Machine-learning estimates for known or invented materials (not calculations):

ML-DFT-r2SCAN run on orthorhombic YNi₆Ag₆ [No. 71] finished: lowest principal unscreened plasma frequency = 3.50 eV
ML-r²SCAN with spin–orbit coupling run on orthorhombic Ga₂Mo₃O₁₂ (gallium molybdate) [No. 60] finished: spin splitting of the conduction band = 0.0 meV